Machine-learning estimates, not calculations

[ML-estimated r2SCAN+rVV10] tetragonal PrOI (001)/cubic BP (100) stack: ideal work of separation (W_sep) = 0.19 J/m²
[ML-estimated r2SCAN+rVV10] orthorhombic PdSi (011)/cubic VN (100) stack: ideal work of separation (W_sep) = 1.69 J/m²
[ML-estimated r2SCAN+rVV10] P6/mmm MgB2(10-10) on P6222 NbSi2(0001): ideal work of separation (W_sep) = 3.47 J/m²
[ML-estimated r2SCAN+rVV10] M'-type GdTaO₄ (001)/zinc-blende BN (110) stack: ideal work of separation (W_sep) = 1.43 J/m²
[ML-estimated r2SCAN+rVV10] orthorhombic BaMgF₄ (010)/rhombohedral double perovskite Ba₂BiSbO₆ (112̄0) stack: ideal work of separation (W_sep) = 0.77 J/m²
[ML-estimated r2SCAN+rVV10] R3m MoS2(0001) on Cmcm DyCl3(001): ideal work of separation (W_sep) = 0.18 J/m²
[ML-estimated r2SCAN+rVV10] R-3m PdCoO2(0001) on F-43m GaSb(110) (remark: this method failed a lab check: work of separation): ideal work of separation (W_sep) = 3.07 J/m²
[ML-estimated r2SCAN+rVV10] tetragonal CoPt (001)/cubic TaIr₃ (111) stack: ideal work of separation (W_sep) = 4.83 J/m²
[ML-estimated r2SCAN+rVV10] tetragonal CuAu (110)/monoclinic ZrS₃ (001) stack (remark: this method failed a lab check: work of separation): ideal work of separation (W_sep) = 0.62 J/m²
[ML-estimated r2SCAN+rVV10] orthorhombic HfSi₂ (010)/rhombohedral TlBiS₂ (101̄1) stack (remark: this method failed a lab check: work of separation): ideal work of separation (W_sep) = 1.53 J/m²
[ML-estimated r2SCAN+rVV10] film of Nb (110) on β-YF3-structured YF₃ (111) (remark: this method failed a lab check: a work of adhesion's change between two substrates): separation work = 0.95 J/m²
[ML-estimated r2SCAN+rVV10] P63/mmc Lu(0001) on R-3c Ti2O3(0001): ideal work of separation (W_sep) = 2.84 J/m²
[ML-estimated r2SCAN+rVV10] film of Sc (0001) on Si-ended A15-structured V₃Si (111) (remark: this method has passed no lab check, and failed one on pairs that react): separation work = 3.57 J/m²
[ML-estimated r2SCAN+rVV10] P63/mmc Hf(10-11) on I4/mmm In(101): ideal work of separation (W_sep) = 2.82 J/m²
[ML-estimated r2SCAN+rVV10] P63/mmc Co(10-10) on Pm-3m BaSnO3(100) (remark: this method failed a lab check: work of separation): ideal work of separation (W_sep) = 2.07 J/m²
[ML-estimated r2SCAN+rVV10] tetragonal Co₂B (110)/rhombohedral Sr₂NI (101̄4) stack (remark: this method failed a lab check: work of separation): ideal work of separation (W_sep) = 1.42 J/m²
[ML-estimated r2SCAN+rVV10] hexagonal Mo₂GaC (0001)/rhombohedral Cs₂O (0001) stack (remark: this method failed a lab check: work of separation): ideal work of separation (W_sep) = 0.48 J/m²
[ML-estimated r2SCAN+rVV10] P63/mcm Mn5Ge3(10-10) on Fm-3m Th(110): ideal work of separation (W_sep) = 2.56 J/m²
[ML-estimated r2SCAN+rVV10] W(110) on TiSi-ended Ti5Si3(0001) (Mn5Si3 structure) (remark: this method has passed no lab check, and failed one on pairs that react): separation work = 4.67 J/m²
[ML-estimated r2SCAN+rVV10] P63/mmc WS2(0001) on I-42d CuGaS2(103): ideal work of separation (W_sep) = 0.26 J/m²
[ML-estimated r2SCAN+rVV10] hexagonal NbN (101̄2)/hexagonal K₃Sb (0001) stack (remark: this method failed a lab check: work of separation): ideal work of separation (W_sep) = 1.15 J/m²
[ML-estimated r2SCAN+rVV10] Fm-3m TbTe(100) on R-3m B(11-20) (remark: this method failed a lab check: work of separation): ideal work of separation (W_sep) = 1.76 J/m²
[ML-estimated r2SCAN+rVV10] rhombohedral Bi₂Te₂Se (0001)/tetragonal Ba₄As₂O (001) stack: ideal work of separation (W_sep) = 0.51 J/m²
[ML-estimated r2SCAN+rVV10] P6222 TaGe2(0001) on P63/mmc SrIn2P2(0001) (remark: this method failed a lab check: work of separation): ideal work of separation (W_sep) = 1.98 J/m²